Machine-learning estimates, not calculations

At the surrogate HSE06 level, the lithium–silicon complex (Liᵢ–Siᵢ) in c-Si (remark: shallow levels aren't counted) shows a transition level above valence band (0/-1) of 0.88 eV.
According to ML-estimated r²SCAN, platinum hopping between interstitial positions in orthorhombic Si₂N₂O (Cmc2₁) (orthorhombic, q = +2) has a migration barrier of 0.87 eV.
According to surrogate HSE06, zinc hopping between interstitial positions in monoclinic zirconium oxide ZrO₂ (P2₁/c) (monoclinic, q = 0) has a migration barrier of 2.15 eV.
According to ML-estimated r²SCAN, diffusion of phosphorus-site arsenic via phosphorus vacancies in cubic gallium phosphide GaP (F4̄3m) (zinc-blende, q = -1) has a migration barrier of 2.74 eV.
At the estimated HSE06 level, the cadmium–chlorine complex (Cd_Ce–Clᵢ) in ceria (CeO₂) (Fm3̄m) (remark: shallow levels aren't counted) shows a transition level above valence band (+3/+1) of 0.37 eV.
According to estimated HSE06, the phosphorus–iron complex (P_Si–Feᵢ) in alpha-quartz SiO₂ (P3₂21) has a binding energy (positive if they attract) (between neutral defects) of 1.28 eV.
According to ML-predicted HSE06, the calcium–oxygen complex (Ca_Al–Oᵢ) in corundum (Al₂O₃) (remark: shallow levels aren't counted) has a transition level below conduction band (+2/+1) of 7.75 eV.
According to ML-HSE06, the silicon–chromium complex (Si_Sn–Crᵢ) in cassiterite (SnO₂) (remark: shallow levels aren't counted) has a transition level below conduction band (+1/0) of 0.07 eV.
At the ML-predicted HSE06 level, the fluorine–iron complex (F_N–Fe_B) in cubic BN (F4̄3m) (remark: shallow levels aren't counted) shows a transition level above valence band (+2/+1) of 1.58 eV.
According to ML-HSE06, interstitial Ni next to interstitial O in CuAu-I ordered InGaAs2 (P-4m2) (an ordered alloy) (remark: shallow levels aren't counted) has a transition level above valence band (+1/0) of 0.11 eV.
According to ML-HSE06, the vacancy–sodium complex (V_O–Naᵢ) in bixbyite Y₂O₃ (remark: shallow levels aren't counted) has a transition level above valence band (+3/+2) of 2.82 eV.
According to estimated HSE06, the carbon–phosphorus complex (C_O–P_La) in A-La₂O₃ (remark: shallow levels aren't counted) has a transition level above valence band (+8/+6) of 1.97 eV.
According to surrogate HSE06, the strontium–lithium complex (Sr_Ga–Liᵢ) in hexagonal GaN has a binding energy (positive if they attract) (Sr_Ga(-1) + Li_i(+1) → Sr_Ga–Li_i(0)) of 0.66 eV.
According to ML-HSE06, the phosphorus–zirconium complex (P_Si–Zr_Si) in zircon-type HfSiO₄ has a binding energy (positive if they attract) (P_Si(-1) + Zr_Si(0) → P_Si–Zr_Si(-1)) of 0.53 eV.
At the estimated HSE06 level, the scandium–vacancy complex (Sc_In–V_In) in zinc-blende InP shows a binding energy (positive if they attract) (Sc_In(0) + v_In(-2) → Sc_In–v_In(-2)) of 0.07 eV.
According to ML-HSE06, the fluorine–scandium complex (F_O–Sc_Ge) in quartz-type GeO₂ has a binding energy (positive if they attract) (between neutral defects) of 4.88 eV.
At the ML-predicted r²SCAN level, C migration by the interstitial mechanism in YOF (R-3m) (rhombohedral, charge +2) shows a migration barrier of 1.19 eV.
According to surrogate HSE06, Nb on Hf's site next to interstitial Cu in monoclinic HfO2 (P21/c) (remark: shallow levels aren't counted) has a transition level below conduction band (+1/0) of 1.6 eV.
According to ML-r²SCAN, chromium hopping between interstitial positions in hexagonal tungsten selenide WSe₂ (P6₃/mmc) (bulk 2H, q = +2) has a migration barrier of 0.94 eV.
According to ML-HSE06, In on Si's site next to Pd on Si's site in 4H-SiC (P63mc) has a binding energy (positive if they attract) (In_Si(0) + Pd_Si(+1) → In_Si–Pd_Si(+1)) of 0.36 eV.
According to ML-predicted HSE06, the gallium–phosphorus complex (Ga_N–P_Si) in β-Si₃N₄ (remark: shallow levels aren't counted) has a transition level above valence band (+2/+1) of 1.13 eV.
At the estimated HSE06 level, the iron–copper complex (Fe_Ga–Cuᵢ) in monoclinic Ga₂O₃ (remark: shallow levels aren't counted) shows a transition level above valence band (+2/+1) of 1.94 eV.
According to surrogate HSE06, carbon hopping between interstitial positions in hexagonal aluminum nitride AlN (P6₃mc) (wurtzite, q = 0) has a migration barrier of 2.12 eV.
According to surrogate HSE06, Li on Be's site next to a vacancy of O in wurtzite BeO (P63mc) (remark: shallow levels aren't counted) has a transition level above valence band (0/-1) of 5.14 eV.